ML estimates for known or invented materials (not calculations)

Calculations on the (110) surface of Sc2Rh5AlPt2 (P4/mbm) with ML-DFT-r2SCAN yield a surface energy of 2.1 J/m2.

With ML-DFT-r2SCAN, we obtain for a (2-12)-oriented Sc$_5$C$_2$Br$_9$ surface (#2) a surface energy of 0.1 J/m2.

Calculations on a (210)-oriented Mg$_5$IrPt$_4$ surface (#123) with ML-DFT-r2SCAN yield a surface energy of 1.7 J/m2.

Calculations on a (101)-oriented Nb$_5$Si$_3$ surface (#140) with ML-DFT-r2SCAN yield a surface energy of 2.5 J/m2.